Estimated by a model fitted to DFT

wurtzite ZnO (#186), Nb_i diffusion, q = +2 / ML-estimated DFT-r2SCAN / migration barrier 1 eV
o-HfO2 (#29), aluminum-phosphorus pair (Al_Hf–P_Hf) / ML-estimated DFT-HSE06 / binding energy for (Al_Hf-P_Hf)^•• from Al_Hf^• + P_Hf^• (positive = bound) 0.72 eV